Task: estimate the ML-r2SCAN result for Ba21Sn6Sb2As18 (space group R3, No. 146).
Answer: electronic permittivity 9.8

Q: What does ML-r2SCAN+rVV10 with HSE06 band edges give for F substituting for Te in YCuTe2 (space group P3m1, No. 156) (under the most favorable growth conditions for the defect) (remark: further charges may be stable)?
A: The formation energy with Fermi level in mid gap is 2.01 eV.

Task: estimate the ML-r2SCAN+rVV10 result for P63mc ZnO(10-10) on P21/c SrBiO3(10-1) (remark: this method failed a lab check).
Answer: work of separation 1.47 J/m²

Q: What does ML-DD-RSH-CAM give for Cl on O's site in MgP2O6 (space group C2/c) (remark: further charges may be stable)?
A: The transition level above valence band (+1/0) is 6.90 eV.

Q: What does ML-HSE06 give for K3Sc2V2P4O19 (space group R-3, No. 148)?
A: The estimated band gap is 2.74 eV.

Q: What does ML-r2SCAN give for RuGa3 (space group P4_2/mnm, No. 136)?
A: The static dielectric constant is 34.5.

Task: estimate the ML-r2SCAN+rVV10 result for SrGa2Br8 (space group C2/m, No. 12).
Answer: hole mass 3.6 m_e

Q: What does an ML model of a learned potential give for melt-quenched amorphous Ge0.1Si0.39As0.42Se0.09?
A: The density is 4.02 g/cm³.

Task: estimate the ML-r2SCAN+rVV10 with HSE06 band edges result for Cu(001) on NaF(110) (rock salt structure).
Answer: electron barrier 3.41 eV

Q: What does ML-r2SCAN give for the (102) YWC2 surface (space group Pnma, No. 62)?
A: The work function is 3.21 eV.

Q: What does ML-r2SCAN+rVV10 give for the (0001) facet of SnS (tin(II) sulfide) (space group P6_3mc, No. 186)?
A: The surface energy is 0.16 J/m2.

Task: estimate the ML-r2SCAN+rVV10 result for melt-quenched amorphous Sn0.51Ga0.32Zn0.17O1.67 (remark: a learned potential made the glass).
Answer: density 6.13 g/cm³